The numbers that follow are not calculations or measurements: all are machine-learned estimates of what the specified method would give. Some random noise has been added.

Evaluating the interfacial segregation energy for Se substituting for Si at the plane of contact between Gd (hcp) and Si(001) (remark: an idealized interface) with ML-predicted r2SCAN gives -4.7 eV.
Here the pair dissociation energy (energy needed to split the neutral pair into isolated neutral defects) for Mo at a site normally held by Ge as a nearest neighbour of one Al atom in place of a host Ge atom in Ge (Fd-3m) is given by ML-predicted HSE06 as -0.2 eV.
Q: What is the ML-predicted HSE06 trapping energy (energy released when the neutral cluster binds one more neutral interstitial) for the Cu_i defect added to a complex of one vacancy and two Be on adjoining lattice sites in germanium? A: about 2.5 eV.
The binding energy (drop in energy from two distant neutral defects to one neutral pair) obtained with ML-predicted HSE06 for Ca occupying one Si site next to an extra C atom between lattice sites in SiGe is about 1.73 eV.
The dopant segregation energy that ML-predicted r2SCAN assigns to an interface between Rh2Sn and Ge(001) containing a substitutional Mg atom (remark: an idealized interface) is about -1.93 eV.
Question: For an interface holding F at a dose of 6.0e14 cm^-2 between CuPd(110) and Hf-ended orthorhombic perovskite-type SrHfO3(101) (remark: this method failed a lab check: a work of adhesion's change between two substrates), what is the film-substrate work of separation (including relaxation, with the impurity remaining on the surface where it is more stable) in ML-predicted r2SCAN+rVV10? Answer: 1.2 J/m².
